## bilayer Nb2CoS6
ML-r²SCAN+rVV10 results
remark: this method failed a lab check
work of adhesion (Wad): 0.359 J/m2

## bilayer MgBr2 (space group 164)
ML-r²SCAN+rVV10 results
remark: this method failed a lab check
work of adhesion (Wad): 0.175 J/m2

## MoReS4 homobilayer
ML-r²SCAN+rVV10 results
remark: this method failed a lab check
work of adhesion (Wad): 0.348 J/m2

## bilayer TaSe2
ML-r²SCAN+rVV10 results
remark: this method failed a lab check
work of adhesion (Wad): 0.359 J/m2

## LuSe3 homobilayer
ML-r²SCAN+rVV10 results
remark: this method failed a lab check
work of adhesion (Wad): 0.385 J/m2

## ZnC4Li2O4(Li2O)2 homobilayer
ML-r²SCAN+rVV10 results
remark: this method failed a lab check
work of adhesion (Wad): 0.349 J/m2

## VCl2 homobilayer
ML-r²SCAN+rVV10 results
remark: this method failed a lab check
work of adhesion (Wad): 0.203 J/m2

## TaTe2 homobilayer
ML-r²SCAN+rVV10 results
remark: this method failed a lab check
work of adhesion (Wad): 0.413 J/m2

## TaO2 homobilayer
ML-r²SCAN+rVV10 results
remark: this method failed a lab check
work of adhesion (Wad): 0.426 J/m2

## TaNi2Se3 homobilayer
ML-r²SCAN+rVV10 results
remark: this method failed a lab check
work of adhesion (Wad): 0.343 J/m2

## CrPSe4 homobilayer
ML-r²SCAN+rVV10 results
remark: this method failed a lab check
work of adhesion (Wad): 0.266 J/m2

## Sb4Te3Se3 homobilayer
ML-r²SCAN+rVV10 results
remark: this method failed a lab check
work of adhesion (Wad): 0.310 J/m2

## ZnAl2S4 homobilayer
ML-r²SCAN+rVV10 results
remark: this method failed a lab check
work of adhesion (Wad): 0.449 J/m2

## CrNiSe4 homobilayer
ML-r²SCAN+rVV10 results
remark: this method failed a lab check
work of adhesion (Wad): 0.430 J/m2

## Bi2Te2S homobilayer
ML-r²SCAN+rVV10 results
remark: this method failed a lab check
work of adhesion (Wad): 0.289 J/m2

## TaRuSe4 homobilayer
ML-r²SCAN+rVV10 results
remark: this method failed a lab check
work of adhesion (Wad): 0.360 J/m2

## bilayer AlI3
ML-r²SCAN+rVV10 results
remark: this method failed a lab check
work of adhesion (Wad): 0.166 J/m2

## bilayer FeCoTe4
ML-r²SCAN+rVV10 results
remark: this method failed a lab check
work of adhesion (Wad): 0.566 J/m2

## GeCl2 homobilayer
ML-r²SCAN+rVV10 results
remark: this method failed a lab check
work of adhesion (Wad): 0.208 J/m2

## GaO(OH) homobilayer
ML-r²SCAN+rVV10 results
remark: this method failed a lab check
work of adhesion (Wad): 0.821 J/m2

## NiC4N2H8O4 homobilayer
ML-r²SCAN+rVV10 results
remark: this method failed a lab check
work of adhesion (Wad): 0.549 J/m2

## bilayer TaRhTe4
ML-r²SCAN+rVV10 results
remark: this method failed a lab check
work of adhesion (Wad): 0.356 J/m2

## ThLaTe6 homobilayer
ML-r²SCAN+rVV10 results
remark: this method failed a lab check
work of adhesion (Wad): 0.364 J/m2

## LiReO2F4 homobilayer
ML-r²SCAN+rVV10 results
remark: this method failed a lab check
work of adhesion (Wad): 0.296 J/m2

## CuCSO3H3 homobilayer
ML-r²SCAN+rVV10 results
remark: this method failed a lab check
work of adhesion (Wad): 0.340 J/m2

## bilayer BaI2
ML-r²SCAN+rVV10 results
remark: this method failed a lab check
work of adhesion (Wad): 0.228 J/m2

## NiI2 homobilayer
ML-r²SCAN+rVV10 results
remark: this method failed a lab check
work of adhesion (Wad): 0.228 J/m2

## CrSe homobilayer
ML-r²SCAN+rVV10 results
remark: this method failed a lab check
work of adhesion (Wad): 0.410 J/m2

## AlSiTe3 homobilayer
ML-r²SCAN+rVV10 results
remark: this method failed a lab check
work of adhesion (Wad): 0.246 J/m2

## Ho5P2Te4 homobilayer
ML-r²SCAN+rVV10 results
remark: this method failed a lab check
work of adhesion (Wad): 0.329 J/m2

## As2S3 homobilayer
ML-r²SCAN+rVV10 results
remark: this method failed a lab check
work of adhesion (Wad): 0.261 J/m2

## FeCl2 homobilayer
ML-r²SCAN+rVV10 results
remark: this method failed a lab check
work of adhesion (Wad): 0.207 J/m2